As2O7Ti [C2/c], 300 K | ML-DFT (r2SCAN) | kL (no isotope scattering) 7.2 W m-1 K-1
(111)-oriented BaKP surface [P4/nmm] | ML-DFT (r2SCAN) | VBM depth below vacuum 2.08 eV
OSc3Zn [Cmcm] | ML-DFT (r2SCAN) | intrinsic resistivity at 300 K 55 micro-ohm cm
S4SrTiTl2 [I-42m] | ML-r2SCAN+rVV10 (remark: without LO-TO splitting) | maximum zone-center phonon frequency (no LO-TO splitting) 418 cm^-1
rhombohedral CdCl2(0001)/monoclinic BaTi2O5(001) interface | ML-r2SCAN+rVV10 (remark: this method failed a lab check) | interface separation energy 0.27 J/m²
TaPd3/Ge(110) interface | ML-r2SCAN with HSE06 band edges (remark: this method failed a lab check) | electron injection barrier 0.55 eV
AlPS2Se2 [P1] | ML-r2SCAN+rVV10 | bulk modulus 25.9 GPa
ZnH18C4N2O8 [P-1] | ML-r2SCAN+rVV10 | mh* 11.5 mₑ
(01-12)-oriented La2NiRu surface [R-3m] | ML-DFT (r2SCAN) | work function 2.35 eV
ZrO2 covered by Cd3Co | ML-DFT (r2SCAN) (remark: a learned potential made the glass) | unrelaxed work of separation 0.56 J/m²
BeMgS2 [I-42d], Li dopant on a Mg site (Li_Mg), optimal growth conditions for forming the defect | ML-r2SCAN with HSE06 band edges (remark: further charges may be stable) | formation energy with the Fermi level at midgap -0.11 eV
CsRbEr2Zn2Te6 [P63], at 300 K | ML-DFT (r2SCAN) | kL (no isotope scattering) 0.64 W m-1 K-1
junction between PbTi0.25Sn0.75O3 and BiInO3, (001) orientation, at the in-plane lattice constant of BiScO3 | an ML model of a dielectric-dependent hybrid+SOC (remark: this method failed a lab check) | valence band offset of the first layer with respect to the second layer -0.17 eV
Ca9Co2NbSb14Y7 [P2_1/m], W dopant on a Nb site (W_Nb) | ML-hybrid DFT (HSE06) (remark: further charges may be stable) | acceptor level (1−/0) above Ev 0.63 eV
PtSn/3C-SiC(110) interface | ML-DFT (r2SCAN) | interfacial energy per unit area (γ_int) 1.89 J/m²
Li3Y3Lu4Hf3S18 [Imma], (001) surface | an ML model of the study of adsorption in HSE06+D4 (starting from r2SCAN's structures) | energy of adsorption of sulfur from D4-corrected HSE06 0.15 eV